Pnma Fe3C(110) on P-3m1 MgAl2C2(10-11), fit 3 by ML-r2SCAN+rVV10 (remark: this method failed a lab check) → interfacial work of separation 2.29 J/m²
TaO2 (100) [P42/mnm] on Se (10-10) [P3121], coincidence cell 2 by ML-r2SCAN+rVV10 (remark: this method failed a lab check) → interfacial work of separation 0.92 J/m²
Pm-3m ScAl3(110) on I-4 Cu2ZnSnS4(001) by ML-r2SCAN+rVV10 (remark: this method failed a lab check) → interfacial work of separation 2.35 J/m²
Fe (100) [Im-3m] on KSmS2 (10-14) [R-3m] by ML-r2SCAN+rVV10 (remark: this method failed a lab check) → interfacial work of separation 1.07 J/m²
KCl (110) [Fm-3m] on MgO (100) [Fm-3m] by ML-r2SCAN+rVV10 (remark: this method failed a lab check) → interfacial work of separation 0.26 J/m²
NdB6 (111) [Pm-3m] on MgBr2 (0001) [P-3m1] by ML-r2SCAN+rVV10 (remark: this method failed a lab check) → interfacial work of separation 0.26 J/m²
BaCu2O2 (001) [I41/amd] on MoS2 (0001) [P63/mmc] by ML-r2SCAN+rVV10 (remark: this method failed a lab check) → interfacial work of separation 0.63 J/m²
BaTiO3 (100) [Amm2] on Zn2SnO4 (100) [Imma] [spinel (110)] by ML-r2SCAN+rVV10 (remark: this method failed a lab check) → interfacial work of separation 1.90 J/m²
RuAs2 (010) [Pnnm] on RbHgF3 (110) [Pm-3m], coincidence cell 2 by ML-r2SCAN+rVV10 (remark: this method failed a lab check) → interfacial work of separation 1.24 J/m²
P3121 GaPO4(0001) on I-42d ZnGeP2(101) by ML-r2SCAN+rVV10 (remark: this method failed a lab check) → interfacial work of separation 1.39 J/m²
TlInSe2 (100) [I4/mcm] on Sc2Si2O7 (110) [C2/m] by ML-r2SCAN+rVV10 (remark: this method failed a lab check) → interfacial work of separation 0.34 J/m²
Ti8C5 (0001) [R-3m] on YPt2 (110) [Fd-3m] by ML-r2SCAN+rVV10 (remark: this method failed a lab check) → interfacial work of separation 4.43 J/m²
MgS (100) [Fm-3m] on SrMg2N2 (10-11) [P-3m1] by ML-r2SCAN+rVV10 (remark: this method failed a lab check) → interfacial work of separation 0.69 J/m²
I4/mmm ZrAl3(001) on P42/mnm SnO2(100) by ML-r2SCAN+rVV10 (remark: this method failed a lab check) → interfacial work of separation 3.18 J/m²
RbF (100) [Fm-3m] on Ta2GaC (0001) [P63/mmc] by ML-r2SCAN+rVV10 (remark: this method failed a lab check) → interfacial work of separation 0.89 J/m²
LaCuOSe (101) [P4/nmm] on BaSnO3 (100) [Pm-3m] by ML-r2SCAN+rVV10 (remark: this method failed a lab check) → interfacial work of separation 1.56 J/m²
NaF (100) [Fm-3m] on AgBr (100) [Fm-3m] by ML-r2SCAN+rVV10 (remark: this method failed a lab check) → interfacial work of separation 0.32 J/m²
PtSn2 (111) [Fm-3m] on Ti2Se (100) [Pnnm] by ML-r2SCAN+rVV10 (remark: this method failed a lab check) → interfacial work of separation 1.94 J/m²
Mo5Si3 (101) [I4/mcm] on MgO (100) [Fm-3m] by ML-r2SCAN+rVV10 (remark: this method failed a lab check) → interfacial work of separation 1.14 J/m²
BeSe (110) [F-43m] on FeP2 (010) [Pnnm], coincidence cell 2 by ML-r2SCAN+rVV10 (remark: this method failed a lab check) → interfacial work of separation 0.54 J/m²
LuNbO4 (010) [C2/c] on BeSe (110) [F-43m] by ML-r2SCAN+rVV10 (remark: this method failed a lab check) → interfacial work of separation 0.71 J/m²
W (100) [Pm-3n] on Pt (100) [Fm-3m] by ML-r2SCAN+rVV10 (remark: this method failed a lab check) → interfacial work of separation 6.38 J/m²
CaZrO3 (110) [Pm-3m] on Li3Sb (110) [Fm-3m], coincidence cell 3 by ML-r2SCAN+rVV10 (remark: this method failed a lab check) → interfacial work of separation 1.45 J/m²
I-42d CuInTe2(110) on Pm-3m SrTiO3(110) by ML-r2SCAN+rVV10 (remark: this method failed a lab check) → interfacial work of separation 0.64 J/m²
Cu2CdGeSe4 (001) [I-42m] on Pd4S (100) [P-421c] by ML-r2SCAN+rVV10 (remark: this method failed a lab check) → interfacial work of separation 2.00 J/m²
NaErS2 (10-14) [R-3m] on CaMg2As2 (0001) [P-3m1] by ML-r2SCAN+rVV10 (remark: this method failed a lab check) → interfacial work of separation 0.88 J/m²
CaSO4 (010) [Cmcm] on AuI (001) [P42/ncm] by ML-r2SCAN+rVV10 (remark: this method failed a lab check) → interfacial work of separation 0.24 J/m²
NbN (10-10) [P-6m2] on TbNiSb (100) [F-43m] by ML-r2SCAN+rVV10 (remark: this method failed a lab check) → interfacial work of separation 1.91 J/m²
Sn (100) [I41/amd] on RbLuO2 (0001) [R-3m] by ML-r2SCAN+rVV10 (remark: this method failed a lab check) → interfacial work of separation 0.38 J/m²
YFeO3 (001) [Pnma] on Sc2O3 (110) [Ia-3] by ML-r2SCAN+rVV10 (remark: this method failed a lab check) → interfacial work of separation 1.91 J/m²
Al (100) [Fm-3m] on AuSn (10-10) [P63/mmc] by ML-r2SCAN+rVV10 (remark: this method failed a lab check) → interfacial work of separation 1.51 J/m²
P63/mmc K3P(0001) on Pbcn BiVO4(010) by ML-r2SCAN+rVV10 (remark: this method failed a lab check) → interfacial work of separation 0.73 J/m²